ML-r²SCAN gives an isolated Co impurity in cubic manganese metal (space group P4132, cubic) a dissolution energy from the elemental solute of -0.22 eV. an ML model of the study of a defect (r2SCAN, against HSE06's band edges) gives Na substituting for Ag in tetragonal Ag2CdGeSe4 (space group I-42m, tetragonal) (remark: further charges may be stable) a defect formation energy E_f (E_F at midgap, most favorable chemical potentials) of 0.40 eV. ML-r²SCAN gives the interface between largely disordered Sc3Os and a-HfO2 (remark: a learned potential made the glass; this method failed a lab check) an effective work function of 3.44 eV. ML-r²SCAN predicts that the interface between largely disordered Ni3Hf and a-HfO2, with 2 O/nm² at the interface (remark: a learned potential made the glass; this method failed a lab check) has an effective work function of 3.96 eV. ML-r2SCAN with HSE06's shift predicts that a-As0.03B0.07Te0.77Se0.13 (remark: a learned potential made the glass; this method failed a lab check) has an estimated E_Tauc of 0.64 eV. ML-r2SCAN with HSE06's shift gives a-Hf0.61Ti0.2Y0.11Al0.08O1.905 (remark: a learned potential made the glass; this method failed a lab check) an estimated E_Tauc of 4.37 eV. ML-r2SCAN with HSE06 band edges gives ScCu2Ga on AlAs(001) (remark: this method failed a lab check) an n-SBH of 0.51 eV. ML-r²SCAN predicts that a-In0.83Y0.17O1.5 (remark: a learned potential made the glass) has a static relative permittivity of 16.5. ML-r2SCAN+rVV10 predicts that the (111) facet of cubic Pt2Cd intermetallic (space group Fd-3m, cubic) has a vacuum work function of 4.67 eV. an ML model of the study of adsorption in HSE06+D4 (starting from r2SCAN's structures) predicts that the (10-10) facet of hexagonal molybdenum gold phosphide (MoAu5P4) (space group P-6m2, hexagonal) has a N2 adsorption energy (HSE06+D4) of 0.21 eV. ML-r²SCAN gives the interface between crystalline Ni3Tc and a-Al2O3, with 4.5 O/nm² at the interface (remark: a learned potential made the glass) an ideal work of separation with unrelaxed surfaces of 1.94 J m-2. ML-r²SCAN gives the interchange of one Ir atom and one Hf atom in orthorhombic Hf3Co2Ir intermetallic (space group Cmmm, orthorhombic) (charge: 0) a defect formation energy E_form of a closely spaced antisite pair of 2.88 eV. ML-r2SCAN with HSE06's shift gives amorphous Al52B48 oxide (remark: a learned potential made the glass; this method failed a lab check) an estimated E_Tauc of 6.65 eV. ML-r2SCAN+U predicts that monoclinic NiFe2SiO6 (space group C2/m, monoclinic) has a hole eff. mass of 4.2 m_e. ML-r²SCAN predicts that orthorhombic OS2 (space group Cmmm, orthorhombic) (remark: without LO-TO splitting) has a highest phonon wavenumber at q = 0 (without LO–TO splitting) of 984 cm^-1. ML-r2SCAN+rVV10 gives an YPt3(110) (Pm-3m)/MgAl2Se4(0001) (R-3m) junction (remark: this method failed a lab check) an interfacial work of separation of 0.94 J m-2. ML-r²SCAN predicts that orthorhombic ZrRh4Zn3 intermetallic (space group Pmmm, orthorhombic) has a ħω_p of 4.37 eV. ML-HSE predicts that O substituting for P in orthorhombic Cd2GeP4 (space group Pnma, orthorhombic) (remark: further charges may be stable) has a (+1/0) level relative to the valence band maximum of 0.76 eV. ML-r²SCAN predicts that tetragonal molybdenum silicide (MoSi) (space group P4/nmm, tetragonal) has a ħω_p of 3.67 eV. ML-r²SCAN predicts that tetragonal gadolinium aluminum silicide (Gd3AlSi) (space group P4/mmm, tetragonal) has an estimated electronic band gap of 0.00 eV. ML-r2SCAN+rVV10 gives monoclinic NH4BAsO4F (space group Cc, monoclinic) a K_0 of 44.9 GPa. ML-r²SCAN gives an isolated Si impurity in bcc tungsten a dissolution energy from the elemental solute of 0.53 eV. ML-r2SCAN+rVV10 predicts that tetragonal thallium gold bromide (Tl2AuBr4) (space group P4/mmm, tetragonal) has a conduction-band effective mass of 2.69 m_e. ML-r²SCAN predicts that monoclinic Mg2Ir2Al intermetallic (space group C2/c, monoclinic) has a ħω_p of 3.23 eV.